Output of a DFT surrogate

When Na2Ga2S3 (C2/m) is calculated with ML-r2SCAN+rVV10, the vib. free energy (1000 K) is -362 meV/atom.